Surrogate-model predictions

Within estimated HSE06, the K(i)–C(O) pair in C-type yttrium sesquioxide (remark: shallow levels aren't counted) is found to have an E_CBM - E(3+/2+) of 2.95 eV.
Within ML-HSE06, the Zr(Al)–C(Al) pair in theta-aluminum(III) oxide [#12] (remark: shallow levels aren't counted) is found to have an E_CBM - E(2+/0) of 2.63 eV.
As on Ga's site next to a vacancy of O in beta-Ga2O3 [C2/m] was studied in estimated HSE06 (remark: shallow levels aren't counted), where its E_CBM - E(2+/0) equals 1.23 eV.
Within surrogate HSE06, the Mn(i)–Y(Hf) pair in monoclinic hafnium(IV) oxide [#14] (remark: shallow levels aren't counted) is found to have an E_CBM - E(4+/3+) of 4.82 eV.
The Ge(Si)–Ag(Si) pair in zinc-blende carborundum was studied in surrogate HSE06 (remark: shallow levels aren't counted), where its E_CBM - E(1+/0) equals 2.03 eV.
Within surrogate HSE06, the Zr(Ga)–Ge(Ga) pair in GaAs (gallium monoarsenide) (remark: shallow levels aren't counted) is found to have an E_CBM - E(2+/0) of 0.02 eV.
The Li(i)–Ga(Mo) pair in molybdenite (moly disulfide) [#194] was studied in estimated HSE06 (remark: shallow levels aren't counted), where its E_CBM - E(0/1-) equals 1.26 eV.
The Ti(Zr)–Nb(Zr) pair in baddeleyite (zirconium(IV) oxide) was studied in ML-estimated HSE06 (remark: shallow levels aren't counted), where its E_CBM - E(0/1-) equals 1.21 eV.
Within ML-estimated HSE06, the Li(Ge)–As(Ge) pair in rutile germanium(IV) oxide (remark: shallow levels aren't counted) is found to have an E_CBM - E(2+/1+) of 3.62 eV.
Within ML-predicted HSE06, the Cl(S)–C(Zn) pair in zinc-blende ZnS [#216] (remark: shallow levels aren't counted) is found to have an E_CBM - E(1+/1-) of 1.05 eV.
Interstitial Cr next to interstitial Fe in C [Fd-3m] was studied in ML-HSE06 (remark: shallow levels aren't counted), where its E_CBM - E(1+/0) equals 2.01 eV.
The Y(Si)–Mg(Si) pair in beta-trisilicon tetranitride [#176] was studied in surrogate HSE06 (remark: shallow levels aren't counted), where its E_CBM - E(0/1-) equals 4.69 eV.